CsAgPdCl6 (cesium silver palladium chloride) (space group P312, no. 149) was studied in ML-r²SCAN+rVV10, where its effective mass of electrons equals 6 m0.

Within ML-r²SCAN+rVV10, Tl2TeBr2Cl4 (space group I4/m, no. 87) is found to have an effective mass of electrons of 0.7 m0.

Within ML-r²SCAN+rVV10, C12H6N2S3 (space group P-1) is found to have an effective mass of electrons of 4 m0.

Within ML-r²SCAN+rVV10, C15H14INO (space group P21) is found to have an effective mass of electrons of 6 m0.